ML estimates for known or invented materials.

| crystal | symmetry | case | functional | surface energy per unit area [J m⁻²] |
|---|---|---|---|---|
| CdAgCl3 (011) surface | No. 4 | - | ML-r2SCAN+D4 | 0.2 |
| In3B19N16 (0001) surface | No. 164 | - | ML-r²SCAN | 0.0 |
| ZnBeGe2N4 | Pc | (001) surface | ML-r²SCAN | 2.0 |
| GaZn14Mg (211) surface | No. 38 | - | ML-r²SCAN | 0.7 |
| TaTiN2 (110) surface | No. 123 | - | ML-r²SCAN | 1.4 |
| Cu2YCa (001) surface | No. 38 | - | ML-r²SCAN | 0.6 |
| CaAc2ZrTe6 | P21/c | (10-2) surface | ML-r2SCAN+rVV10 | 0.6 |
| tricobalt boride (100) surface | No. 63 | - | ML-r²SCAN | 2.7 |
| PbMgTh (001) surface | No. 139 | - | ML-PBEsol | 0.9 |
| Bi2SrO4 (20-1) surface | No. 5 | - | ML-r2SCAN+rVV10 | 0.4 |
| face-centered cubic magnesium (100) surface | - | - | ML-r²SCAN | 0.8 |
| LuBi3S6 | P21/m | (100) surface | ML-r2SCAN+rVV10 | 0.4 |
| MoGa4 | Im-3m | (100) surface | ML-r²SCAN | 1.6 |
| Cu2SiP3 (010) surface | No. 58 | - | ML-r²SCAN | 0.7 |
| TiNiIr2 | Cmcm | (221) surface | ML-r²SCAN | 2.6 |
| ErPdIr | Imma | (121) surface | ML-r²SCAN | 1.8 |
| PdTeS (01-11) surface | No. 156 | - | ML-r2SCAN+rVV10 | 0.6 |
| Hf2TaO2N | P-3m1 | (01-12) surface | ML-r²SCAN | 1.6 |
| CuRb15As15I | Cm | (130) surface | ML-r²SCAN | 0.2 |
| Cu3Y3P4 (10-17) surface | No. 166 | - | ML-r²SCAN | 1.0 |
| MoO3 | C2 | (100) surface | ML-r²SCAN | 0.4 |
| Nb3ScO8 (113) surface | No. 115 | - | ML-r²SCAN | 1.0 |
| MnB2Ga4 | P4/mmm | (100) surface | ML-r²SCAN | 1.1 |
| Ca16SrBa7As16 (10-12) surface | No. 164 | - | ML-r2SCAN+rVV10 | 0.8 |
| Cd3MgTe4 (001) surface | No. 121 | - | ML-r²SCAN | 0.4 |
| Ba6Sn3TePt (010) surface | No. 44 | - | ML-r2SCAN+rVV10 | 0.5 |
| Nd2GeN2O2 (014) surface | No. 62 | - | ML-r2SCAN+rVV10 | 1.4 |
| Pt4Co5Mn (10-1) surface | No. 11 | - | ML-r²SCAN | 2.0 |
| Ga4Ti5 (10-12) surface | No. 193 | - | ML-r²SCAN | 1.9 |
| GeSi3C4 (11-20) surface | No. 186 | - | ML-r2SCAN+rVV10 | 3.0 |
| Pd6Ga4In3Al2 (015) surface | No. 71 | - | ML-r²SCAN | 1.0 |
| Au3NiIn4Mn2 (100) surface | No. 119 | - | ML-r²SCAN | 0.9 |